NpMnCd2Co3O9 (C2/m) by ML-r²SCAN+U -> bulk elastic modulus 150 GPa
Sr8P5Te (P-3) by ML-r²SCAN+rVV10 -> bulk elastic modulus 42 GPa
defect stannite mercury thiogallate by ML-r2SCAN -> bulk elastic modulus 45 GPa
Ca3SrSn4O12 (Pmmm) by ML-r2SCAN -> bulk elastic modulus 165 GPa
Hf4MnRh3 (P4/mmm) by ML-r2SCAN -> bulk elastic modulus 187 GPa
KCuFe2S4 (Cc) by ML-r2SCAN -> bulk elastic modulus 32 GPa
Ga2GeTe (P4/mnc) by ML-r²SCAN+rVV10 -> bulk elastic modulus 51 GPa
NbTlSb2 (Im-3m) by ML-r²SCAN+rVV10 -> bulk elastic modulus 82 GPa
ZrCrSi2 (R-3m) by ML-r2SCAN -> bulk elastic modulus 127 GPa
TaPtTe3 (P3) by ML-r²SCAN+rVV10 -> bulk elastic modulus 40 GPa
Mn6CuO12 (R-3) by ML-r2SCAN -> bulk elastic modulus 194 GPa
Ce9Si3Ag3S23 (P63) by ML-r2SCAN -> bulk elastic modulus 60 GPa
Zn6In10Cu9 (P-62m) by ML-r2SCAN -> bulk elastic modulus 84 GPa
Cu13O12(O2) (R-3) by ML-r2SCAN -> bulk elastic modulus 143 GPa
GeGa2 (I4_1/acd) by ML-PBEsol -> bulk elastic modulus 62 GPa
Co3Sb(PO4)4 (P-1) by ML-r²SCAN+U -> bulk elastic modulus 63 GPa